Estimated by a model fitted to DFT

crystal; functional; remark; work of separation [J/m²]
trigonal Sc2C(0001) with a tetragonal MoO2(101) overlayer; ML-r2SCAN+rVV10; -; 3.92
Pb(111) on TaN(001) (rock salt structure); ML-r2SCAN+rVV10; this method has passed no lab check, and failed one on pairs that react; 1.17
hexagonal NiSb(10-10) with a hexagonal Tm(0001) overlayer; ML-r2SCAN+rVV10; -; 2.92
hexagonal Sc2O2S(0001) with a hexagonal ScB2(10-11) overlayer; ML-r2SCAN+rVV10; this method failed a lab check: work of separation; 1.18
tetragonal LuVO4(100) with a rhombohedral RbTmS2(0001) overlayer; ML-r2SCAN+rVV10; -; 0.3
trigonal Hf2N2S(0001) with a rhombohedral SrSn2As2(0001) overlayer; ML-r2SCAN+rVV10; this method failed a lab check: work of separation; 0.45
4H SiC(0001)B with a cubic LaB6(111) overlayer; ML-r2SCAN+rVV10; this method failed a lab check: work of separation; 3.06
Pmmn Cu3Al(001) on Pm-3m HfRu(100); ML-r2SCAN+rVV10; -; 4.02